Machine-learning estimates, not calculations

LiPd(0001) (P6̄m2) on W₂B(001) (I4/mcm); surrogate r²SCAN+rVV10; work of interfacial separation: 4.3 J/m^2
Bi₂Ir₂O₇(100) (Fd3̄m) on Hf₃Te₂(001) (I4/mmm); surrogate r²SCAN+rVV10; work of interfacial separation: 0.52 J/m^2
Ge(110) (Fd3̄m) on Ca₃WO₆(101̄) (P2₁/c); surrogate r²SCAN+rVV10; work of interfacial separation: 1.24 J/m^2
Ac(100) (Fm3̄m) on AuSn(101̄0) (P6₃/mmc); surrogate r²SCAN+rVV10; work of interfacial separation: 2.19 J/m^2
ZrPtGe(100) (Pnma) on MgGeP₂(110) (I4̄2d); surrogate r²SCAN+rVV10 (remark: this method failed a lab check: work of separation); work of interfacial separation: 2.61 J/m^2
PrCd(111) (Pm3̄m) on SrHg(110) (Pm3̄m); surrogate r²SCAN+rVV10; work of interfacial separation: 1.4 J/m^2
Ni₅Ge₃(110) (C2) on Ca₂SiO₄(100) (Pnma); surrogate r²SCAN+rVV10 (remark: this method failed a lab check: work of separation); work of interfacial separation: 1.21 J/m^2
Nb(111) (Im3̄m) on Co(0001) (P6₃/mmc); surrogate r²SCAN+rVV10; work of interfacial separation: 4.07 J/m^2
K(111) (Im3̄m) on WC(112̄0) (P6̄m2); surrogate r²SCAN+rVV10; work of interfacial separation: 1.29 J/m^2
Mo₂C(010) (Pbcn) on Rb₂S(111) (Fm3̄m); surrogate r²SCAN+rVV10 (remark: this method failed a lab check: work of separation); work of interfacial separation: 0.92 J/m^2
film of Re(0001) on N-terminated Ta₂N(112̄1); surrogate r²SCAN+rVV10 (remark: this method has passed no lab check, and failed one on pairs that react); work of separation (WoS): 3.58 J/m^2
SrSn(010) (Cmcm) on NbPd₃(112) (I4/mmm); surrogate r²SCAN+rVV10; work of interfacial separation: 1.76 J/m^2
CrSb(101̄0) (P6₃/mmc) on V₃B₂(100) (P4/mbm); surrogate r²SCAN+rVV10; work of interfacial separation: 3.71 J/m^2
HgIn(101̄4) (R3̄m) on PaN(100) (Fm3̄m); surrogate r²SCAN+rVV10; work of interfacial separation: 1.65 J/m^2
P63/mmc SrAgP(10-10) on Fdd2 Ba3P4(110); surrogate r²SCAN+rVV10; work of interfacial separation: 0.76 J/m^2
RuAl(110) on NaTaO3(120) (orthorhombic perovskite structure); surrogate r²SCAN+rVV10 (remark: this method failed a lab check: a work of adhesion's change between two substrates); work of separation (WoS): 1.15 J/m^2
Pt₃Ge(112) (I4/mcm) on KZnF₃(110) (Pm3̄m); surrogate r²SCAN+rVV10 (remark: this method failed a lab check: work of separation); work of interfacial separation: 0.59 J/m^2
Ar(111) (Fm3̄m) on AlTaO₄(010) (Pbcn); surrogate r²SCAN+rVV10; work of interfacial separation: 0.19 J/m^2
Ta(110) on Y2O3(110) (bixbyite structure); surrogate r²SCAN+rVV10 (remark: this method failed a lab check: a work of adhesion's change between two substrates); work of separation (WoS): 1.82 J/m^2
Im-3m K(110) on Pnma YAlO3(001); surrogate r²SCAN+rVV10 (remark: this method failed a lab check: work of separation); work of interfacial separation: 0.54 J/m^2
R-3c LaAlO3(11-20) on Pm-3m Sr3BiN(110); surrogate r²SCAN+rVV10; work of interfacial separation: 1.02 J/m^2
Pnma SrCaSi(001) on P42/mnm ZnF2(100); surrogate r²SCAN+rVV10; work of interfacial separation: 1.94 J/m^2
GaSb(100) (F4̄3m) on ZnTe(100) (F4̄3m); surrogate r²SCAN+rVV10; work of interfacial separation: 1.55 J/m^2
HfB₂(112̄0) (P6/mmm) on BaAg₂(121) (Imma); surrogate r²SCAN+rVV10; work of interfacial separation: 2.15 J/m^2